Machine-learning estimates, not calculations

monoclinic HfO2 (P21/c), nearest-neighbor pair of a lithium interstitial and substitutional molybdenum on the hafnium sublattice by estimated HSE06 → binding energy (positive if they attract) (between neutral defects) 1.37 eV